Estimates, from a fitted model

For each compound: ML-estimated mean atomic volume [Å³]; ML-estimated energy of formation [eV per atom]; ML-estimated thermal conductivity [W/(m K)]; ML-estimated highest phonon frequency ω_max [cm⁻¹]; ML-estimated Debye temperature [K]
CoK₂Br₄O₄ (P1̄) 23.6, -0.98, 0.95, 684, 164
Ni₂ScPr₃P₂O₅ 14.99, -2.65, 4.80, 597, 372
V₂EuNa₃S₈ (P2₁/m) 23.5, -1.26, 1.22, 510, 224
Ag₃Sb₆Se₁₀I 26.8, -0.23, 0.410, 207, 164
H9Si10AuBrNCl 16.87, -0.18, 2.25, 2119, 260
AlNi2 11.57, -0.49, 36.3, 358, 439
C₆H₁₃ONI₂ 11.69, -0.20, 1.35, 3380, 196
TlNaPHO₃ 14.91, -1.72, 0.91, 1750, 242
SrErAgS3 22.7, -1.84, 1.23, 278, 263
BaCo2Fe(PO4)3 (Imma) 12.33, -2.39, 3.10, 1157, 485
Mn₃Al₂Si₂.₀₇Ge₀.₉₃O₁₂ 10.02, -2.80, 3.28, 1011, 671
SnSmCsS₄ 29.4, -1.47, 0.88, 369, 185
CuCs₂N₄O₁₂ 15.68, -0.75, 1.30, 1571, 203
CoKAs₃O₉ 13.97, -1.56, 2.76, 948, 368
mercury ferrite 12.11, -1.34, 4.39, 687, 338
Li2BAgO3 10.80, -1.99, 2.02, 1332, 359
Sb₂Al₃H₁₄O₁₅F₃ 8.72, -1.77, 2.05, 3238, 495
Co4GeHg13O13 17.54, -0.81, 1.22, 712, 177
YSrB₅O₁₀ 10.52, -3.05, 3.60, 1438, 606
Rb2PbO4N2Cl2 21.0, -1.06, 0.67, 1228, 165
ZnSrSi 24.2, -0.45, 4.41, 307, 337
Nb₂Se₃O₁₄ 14.17, -1.46, 3.59, 1036, 326
Ca₃Sb₀.₈₅P₀.₁₅N 22.7, -1.24, 2.84, 361, 415
NbAg₆As₃O 17.76, -0.26, 1.51, 409, 189
MnRb₂IO₄F₃ 17.00, -1.86, 0.77, 858, 220
ZnPtSc₂ 18.07, -0.88, 23.3, 244, 291
Si₂H₂Cs₂O₃V 19.03, -1.55, 1.34, 1964, 242
RuYb₃ 27.3, -0.25, 3.43, 164, 139
K3LaI6 (Fm-3m) 46.7, -1.69, 0.62, 153, 114
MnI 29.2, -0.51, 1.72, 210, 151
GeFeC3O3 16.11, -0.71, 6.8, 1667, 331
FeH₇C₂N₄OF₄ 9.69, -0.96, 1.63, 3308, 345